Compound, Space group, Theory, Remark, "κL,min [W/(m K)]"
B₆HfSc₂, R3̄m, ML-DFT-r2SCAN, "probably metallic, and in good metals electrons carry most of the heat", 2.52
Cl₂Cu, C2/m, ML-r²SCAN+rVV10, -, 0.519
Se₄Ta₃, R3̄, ML-r²SCAN+rVV10, "probably metallic, and in good metals electrons carry most of the heat", 0.625
K₅Pt, Cmmm, ML-DFT-r2SCAN, "probably metallic, and in good metals electrons carry most of the heat", 0.226
Ir₃NbO₁₂Pb₄, R3̄m, ML-DFT-r2SCAN, "probably metallic, and in good metals electrons carry most of the heat", 1.00
IrMoNbTi, P4mm, ML-DFT-r2SCAN, "probably metallic, and in good metals electrons carry most of the heat", 0.97
CaCu3Hg4O12, C2, ML-r²SCAN+U, "probably metallic, and in good metals electrons carry most of the heat", 0.84
As₂PRh₁₈Y₄Zr₂, R3m, ML-DFT-r2SCAN, "probably metallic, and in good metals electrons carry most of the heat", 0.93
CaAg5Sn2, Immm, ML-DFT-r2SCAN, "probably metallic, and in good metals electrons carry most of the heat", 0.432
Hf2BeB3, P6/mmm, ML-DFT-r2SCAN, "probably metallic, and in good metals electrons carry most of the heat", 1.90
Be5VN5, C2/m, ML-r²SCAN+rVV10, -, 3.10
YMg2Al8Ge, Pnma, ML-DFT-r2SCAN, "probably metallic, and in good metals electrons carry most of the heat", 0.96
BaGeSe₂, P1, ML-r²SCAN+rVV10, -, 0.364
Cd₄MgTiZn₂, P4/mmm, ML-DFT-r2SCAN, "probably metallic, and in good metals electrons carry most of the heat", 0.619
ILaMoO₄, Pc, ML-r²SCAN+U, -, 0.665
Ba3GaN3, P63/m, ML-DFT-r2SCAN, -, 0.531